Values estimated by a neural network for real and hypothetical materials

crystal & space group & case & functional & remark & E_vac − E_VBM [eV] \\
\hline
francium bismuth fluoride FrBiF6 & #148 & (10-10) face & ML-DFT (r2SCAN) & - & 9.79 \\
Si15As11 & #10 & (100) face & ML-DFT (r2SCAN) & - & 5.38 \\
lithium indium nitride Li3In5N6 & #8 & (010) face & ML-DFT (r2SCAN) & - & 4.65 \\
ordered Mg0.25Zn0.75S & #26 & (120) face & ML-DFT (r2SCAN) & - & 6.46 \\
copper stannate (CuSnO3) & #2 & (011) face & ML-DFT (r2SCAN) & - & 6.32 \\
ordered Na0.2Li0.8Cl & #12 & (20-1) face & ML-r2SCAN+rVV10 & - & 7.38 \\
DyBi2O4Br & #123 & (001) face & ML-DFT (r2SCAN) & 4f levels left out & 7.00 \\
MgInPS & #38 & (015) face & ML-r2SCAN+rVV10 & - & 5.66 \\
CsAl3Si2F18 & #156 & (10-11) face & ML-r2SCAN+rVV10 & - & 9.44 \\
KGe2N3 & #36 & (110) face & ML-r2SCAN+rVV10 & - & 3.79 \\
rubidium selenide Rb2Se2 & #194 & (10-10) face & ML-DFT (r2SCAN) & - & 3.06 \\
RbAlBr4 & Pnna & (001) surface & ML-DFT (r2SCAN) & - & 7.33 \\
SrTa2O5(OH)2 & #38 & (010) face & ML-r2SCAN+rVV10 & - & 6.13 \\
Li3GeAs3Te7 & #1 & (010) face & ML-DFT (r2SCAN) & - & 5.04 \\
CrAlCo2O6 & Pmma & (011) surface & ML-r2SCAN+U & - & 5.77 \\
KBaFeWO6 & #216 & (110) face & ML-DFT (r2SCAN) & - & 5.80 \\
Bi3SbO7 & Cmcm & (101) surface & ML-DFT (r2SCAN) & - & 5.66 \\
BaZn3Ga6Te9Se5 & #15 & (111) face & ML-r2SCAN+rVV10 & - & 5.37 \\
zirconium titanium oxide ZrTi2O6 & #60 & (120) face & ML-r2SCAN+U & - & 7.45 \\
Ba2TiO4 & P6222 & (10-10) surface & ML-DFT (r2SCAN) & - & 4.01 \\
C16H12ClFN2 & P-1 & (1-21) surface & ML-r2SCAN+rVV10 & - & 5.58 \\
calcium indium chloride Ca2InCl5 & #14 & (102) face & ML-r2SCAN+rVV10 & - & 6.13 \\
zinc tantalum nitride ZnTa2N4 & #122 & (211) face & ML-DFT (r2SCAN) & - & 4.95 \\
rhombohedral gallium fluoride & - & (10-11) face & ML-DFT (r2SCAN) & - & 9.92 \\